Surrogate-model predictions

Q: What does surrogate r2SCAN+rVV10 give for δ-NbN(100) on tetragonal Zr5Te4(100)?
A: The work of separation is 0.7 J/m².

Q: What does surrogate r2SCAN+rVV10 give for rhombohedral Pt3Te4(0001) on hexagonal NiSb(10-10)?
A: The work of separation is 0.6 J/m².

Q: What does surrogate r2SCAN+rVV10 give for Pm-3m NbO(100) on Pm-3m SrZrO3(100) (remark: this method failed a lab check: work of separation)?
A: The work of separation is 3.1 J/m².

Q: What does surrogate r2SCAN+rVV10 give for C15 YNi2(110) on D022 NbGa3(101)?
A: The work of separation is 3.7 J/m².

Task: estimate the surrogate r2SCAN+rVV10 result for Fm-3m Pt(111) on R-3m AgScO2(0001) (remark: this method failed a lab check: work of separation).
Answer: work of separation 1.9 J/m²

Task: estimate the surrogate r2SCAN+rVV10 result for rhombohedral LaCuO3(11-20) on fluorite CaF2(110) (remark: this method failed a lab check: work of separation).
Answer: work of separation 0.9 J/m²

Q: What does surrogate r2SCAN+rVV10 give for hexagonal Ho(10-10) on cubic V3Sb(100)?
A: The work of separation is 3.1 J/m².

Q: What does surrogate r2SCAN+rVV10 give for cubic FeRh(100) on rock-salt NdSb(100)?
A: The work of separation is 2.3 J/m².

Q: What does surrogate r2SCAN+rVV10 give for B2 ErMg(100) on body-centered tetragonal In(101)?
A: The work of separation is 2.3 J/m².

Task: estimate the surrogate r2SCAN+rVV10 result for cubic Co2MnSi(110) on trigonal Ta2C(0001).
Answer: work of separation 4.9 J/m²

Task: estimate the surrogate r2SCAN+rVV10 result for the TiN(001)/ZrSi(210) interface (remark: this method has passed no lab check, and failed one on pairs that react).
Answer: work of separation 1.7 J/m²

Task: estimate the surrogate r2SCAN+rVV10 result for pyrite-type PdAs2(111) on rhombohedral SrSn2As2(0001).
Answer: work of separation 1.1 J/m²

Q: What does surrogate r2SCAN+rVV10 give for orthorhombic NiGe(001) on hexagonal MgB2(10-10)?
A: The work of separation is 2.7 J/m².

Q: What does surrogate r2SCAN+rVV10 give for cubic NbO(100) on B27-TiB(001)?
A: The work of separation is 5.9 J/m².

Q: What does surrogate r2SCAN+rVV10 give for bcc Ta(110) on orthorhombic BiInO3(010) (remark: this method failed a lab check: work of separation)?
A: The work of separation is 3.9 J/m².

Q: What does surrogate r2SCAN+rVV10 give for Fddd Sc2Te3(001) on F-43m AlAs(110)?
A: The work of separation is 1.1 J/m².

Q: What does surrogate r2SCAN+rVV10 give for hexagonal Mg(0001) on cubic AlP(110) (remark: this method failed a lab check: work of separation)?
A: The work of separation is 1.1 J/m².

Task: estimate the surrogate r2SCAN+rVV10 result for P63mc MoN(11-20) on Fd-3m SrPd2(111).
Answer: work of separation 2.5 J/m²

Task: estimate the surrogate r2SCAN+rVV10 result for hexagonal Ti2AlC(0001) on rhombohedral NaHF2(01-12) (remark: this method failed a lab check: work of separation).
Answer: work of separation 1.4 J/m²

Q: What does surrogate r2SCAN+rVV10 give for the TiAl(101)/LaInO3(001) interface (remark: this method failed a lab check: a work of adhesion's change between two substrates)?
A: The work of separation is 3 J/m².

Task: estimate the surrogate r2SCAN+rVV10 result for Ir(111) on Sn-ended SrSnO3(010) (orthorhombic perovskite structure) (remark: this method failed a lab check: a work of adhesion's change between two substrates).
Answer: work of separation 2.1 J/m²

Task: estimate the surrogate r2SCAN+rVV10 result for Fm-3m K2Te(110) on I4mm BaSrTi2O6(100) [perovskite (110)].
Answer: work of separation 0.5 J/m²

Task: estimate the surrogate r2SCAN+rVV10 result for cubic Mg3NF3(100) on tetragonal Cu2HgSiTe4(001).
Answer: work of separation 0.8 J/m²

Task: estimate the surrogate r2SCAN+rVV10 result for orthorhombic RuP2(010) on orthorhombic BaI2(001).
Answer: work of separation 0.5 J/m²